Properties predicted by machine learning for known or invented materials:

Q: What does ML-r2SCAN+rVV10 give for a film of P6$_3$/mmc Mg(0001) on Cmcm InBr(010) (remark: this method failed a lab check)?
A: The work of separation is 0.4 J/m².

Task: estimate the ML-r2SCAN+rVV10 result for cubic Zn$_2$HgTeO$_6$ (Fm$\bar{3}$m, No. 225).
Answer: bulk modulus 167 GPa

Q: What does ML-DFT-r2SCAN give for La2Mg5NiPtRh5 (P-3m1)?
A: The predicted band gap is 0.0 eV.

Task: estimate the ML-r2SCAN+rVV10 result for the single-layer SnSe$_2$/Mo(110) interface.
Answer: unrelaxed work of separation 6.4 J/m²

Task: estimate the ML-r2SCAN with HSE06 band edges result for Ni2In3 on diamond(001) (remark: this method failed a lab check).
Answer: electron barrier 4.4 eV

Task: estimate the ML-r2SCAN with HSE06 band edges result for Ca-site La (LaCa) in triclinic Sr$_3$CaAl$_4$Se$_4$O$_{18}$ (P$\bar{1}$, No. 2) (remark: further charges may be stable).
Answer: transition level above valence band (+1/0) 3.8 eV

Task: estimate the ML-DFT-r2SCAN result for monoclinic CsNaAl$_2$S$_2$O$_2$ (C2, No. 5).
Answer: mean electron effective mass 0.4 electron masses

Q: What does an ML model of the study of adsorption in HSE06+D4 (starting from r2SCAN's structures) give for the (100) surface of YDyO3 (Pnma)?
A: The adsorption energy of OH by HSE06+D4 is 0.5 eV.

Task: estimate the ML-r2SCAN+rVV10 result for monoclinic C$_{13}$H$_{15}$N$_3$O$_2$ (P2$_1$/m, No. 11).
Answer: formation energy -0.1 eV per atom

Task: estimate the ML-DD-r2SCANH with spin-orbit coupling result for triclinic Cs$_3$NaP$_8$H$_{20}$C$_4$O$_{24}$ (P$\bar{1}$, No. 2).
Answer: predicted band gap 10.0 eV

Task: estimate the ML model of the study of adsorption in HSE06 (starting from r2SCAN's structures) result for a (001)-oriented tetragonal Mg$_4$NiSb surface (P4/nbm, No. 125).
Answer: adsorption energy of Cl by HSE06 -1.8 eV

Q: What does ML-DFT-r2SCAN give for a (116)-oriented tetragonal Ba$_3$Ga$_2$FeNi$_3$Sn$_6$Pt$_9$ surface (I$\bar{4}$m2, No. 119)?
A: The work function is 3.8 eV.

Task: estimate the ML-r2SCAN+rVV10 with HSE06 band edges result for interstitial H in MoSeS (R3m) (remark: further charges may be stable).
Answer: transition level above valence band (+1/0) 1.0 eV

Q: What does ML-DFT-r2SCAN give for amorphous Si67Al17Ni16 oxynitride with 17% N (remark: a learned potential made the glass)?
A: The static dielectric constant is 6.0.

Q: What does ML-r2SCAN+rVV10 with HSE06 band edges give for I4/mmm Mn3Ga(001) on R-3 CaPdF6(11-20) (remark: this method failed a lab check)?
A: The electron barrier is 1.0 eV.

Q: What does ML-DFT-r2SCAN give for the a-Al$_2$O$_3$–crystalline Tc$_3$Sc interface, interfacial oxygen 2 nm⁻² (remark: a learned potential made the glass; this method failed a lab check)?
A: The effective work function is 4.0 eV.